Learned estimates of DFT results for real and hypothetical materials

Mg2Ag2TeO6 in C2/m
functional: ML-HSE
ε∞: 3.4

hexagonal TaSi2(0001)/rhombohedral NaBiO3(0001) interface
functional: ML-r2SCAN+rVV10
remark: this method failed a lab check
ideal work of separation (W_sep): 3.9 J/m^2

CuMgO2 in P4/mmm, (112)-oriented surface
functional: ML-r²SCAN
ionization potential (IP): 5.0 eV

BiAl0.75Sc0.25O3/BaSn0.25Ti0.75O3 on NdScO3(001)
functional: an ML model of a dielectric-dependent hybrid+SOC
remark: this method failed a lab check
ΔEv (BiAl0.75Sc0.25O3 relative to BaSn0.25Ti0.75O3): 0.7 eV

Sc3TiN4 in Pm-3m
functional: ML-r²SCAN
electron-phonon resistivity at 300 K: 17 uOhm cm

orthorhombic Y3Ge5(011)/tetragonal Ba2SnO4(001)
functional: ML-r2SCAN+rVV10 with HSE06 band edges
remark: this method failed a lab check
Schottky barrier Φn: 0.8 eV

NiCs2F4 in I4/mmm
functional: ML-HSE
estimated bandgap: 6.2 eV

ZnxCd1−xS (x = 0.6875)/GaAs heterostructure, (001) orientation, at the in-plane lattice constant of Si0.3125Ge0.6875
functional: ML-HSE06+SOC
remark: this method failed a lab check
ΔEc (GaAs relative to Zn0.6875Cd0.3125S): 0.1 eV

HfAlCuSe4 in I-4, neutral point defect V(Se), Se-rich
functional: ML-r2SCAN+rVV10
E_f: 3.7 eV

AlB2-type UB2, (10-11)-oriented surface
functional: ML-RPBE
RPBE adsorption energy of CO: -1.6 eV

a-Si–Al–Y–O (22.1 at.% Si, 10.3 at.% Al, 3.2 at.% Y and 64.4 at.% O)
functional: an ML model of a learned potential
mass density: 2.6 g cm⁻³

Ta4Hf2C5 in C2/m, neutral point defect V(Ta), Ta-rich
functional: ML-r²SCAN
E_f: 4.5 eV

W3TiLi12 in P-4m2
functional: ML-r2SCAN+rVV10
compression modulus: 31 GPa

CaO in Fm-3m, point defect Sc(i)
functional: ML-r2SCAN with HSE06 band edges
remark: further charges may be stable
charge-state transition level (+1/0) referenced to the VBM: 5.0 eV

BaBiO3 in R3
functional: ML-GW (G0W0 from r2SCAN)
estimated bandgap: 3.2 eV

GaAu2Sc in Fm-3m
functional: ML-r²SCAN
electron-phonon resistivity at 300 K: 37 uOhm cm

CaB2O4 in Pa-3, neutral point defect V(O), O-rich
functional: ML-r²SCAN
E_f: 6.2 eV

Rb2Ge2O4 in Pbam
functional: ML-G0W0 with spin-orbit coupling
estimated bandgap: 5.7 eV

P2InSb in Pm
functional: ML-r²SCAN
plasma frequency ωp: 1.5 eV

largely disordered PbTi/a-SiO2 interface
functional: ML-r²SCAN
remark: a learned potential made the glass; this method failed a lab check
effective metal work function: 3.9 eV

Tb3Li2Se6 in C2/m
functional: ML-r2SCAN+rVV10
formation energy from the elements: -1.9 eV per atom

Cs2GeCl4 in C2/m
functional: ML-r2SCAN+rVV10
me*: 0.9 m_e

Ti(H) alloy at 650 K
functional: ML-r²SCAN
grain boundary segregation free energy: 0.0 eV

amorphous Zr69N31
functional: ML-r²SCAN
remark: a learned potential made the glass; the modulus is about 15% above a fully relaxed glass's
elastic modulus (E): 143 GPa

interface between TiAl(101) and LaGaO3(010)
functional: ML-r2SCAN+rVV10 with HSE06 band edges
Schottky barrier Φn: 1.9 eV

IrY in Cmmm
functional: ML-r2SCAN+rVV10
compression modulus: 132 GPa

Gd2O2CN2 in P-3m1
functional: ML-r2SCAN+rVV10
rigidity modulus: 25 GPa

P42/mnm TiO2(110) on I4/mmm CaO2(001)
functional: ML-r2SCAN+rVV10 with HSE06 band edges
ΔEv (TiO2 relative to CaO2): -1.5 eV

HfGeTe4 bilayer
functional: ML-r2SCAN+rVV10
remark: this method failed a lab check
work of adhesion (Wad): 0.35 J/m^2

interface between Mo(110) and IrSi(011)
functional: ML-r2SCAN+rVV10
remark: this method failed a lab check
separation work: 4.4 J/m^2

Hf3O3N2 in Cmc21, at 300 K
functional: ML-r²SCAN
isotopically pure lattice thermal conductivity: 13 W/mK

ZrVGe in Pnma, (210) surface
functional: ML-r²SCAN
workfunction: 4.2 eV